Estimates, from a fitted model

# ML-estimated band gap [eV]; ML-estimated electronic dielectric constant; ML-estimated thermal conductivity [W/(m K)]
EuFe2Te3: 0.44, 11.8, 1.7
Nb2CdS6: 1.26, 10.3, 2.8
KBaPSe3: 2.54, 4.85, 0.8
Mg3Sb0.8Bi1.2: 0.16, 14.7, 1.3
Ti4Ba2O9F2: 3.20, 4.36, 2.1
Ag2HgGeBi6Se13: 0.73, 13.9, 0.42
RbZn0.15HoCd0.85S3: 3.14, 4.67, 1.2
SrNb2SO5: 2.43, 5.3, 2.0
CoH4N6O2: 3.47, 2.95, 1.9
Cu0.881Ga5.544Se7.272S0.303: 1.97, 6.8, 2.5
Ca4P2Se: 1.87, 6.9, 2.0
Zn2V1.6Mn0.4O7: 2.31, 4.14, 2.2
Ag1.95Sr6Sn5.05Se16: 1.37, 7.1, 0.48
SmSrCuSe3: 1.96, 6.6, 1.2
Ba3Cu2Br2O4: 1.75, 4.58, 2.3
Si2.25Ge0.75H9N: 5.47, 3.08, 2.5
K(BSe2)2: 2.48, 4.72, 1.7
Be0.8Zn0.2O: 7.47, 3.06, 26
Cu0.5Ag0.5InTe2: 0.91, 9.3, 1.9
CH5N2SnCl3: 3.42, 3.11, 1.1
Ba0.1Sr1.9ZnWO6: 3.65, 4.24, 2.5
Rb12As4O13: 4.24, 2.66, 0.9
CdAgPO4: 3.57, 3.23, 1.8
Y0.6TaBi0.4O4: 3.56, 5.00, 1.6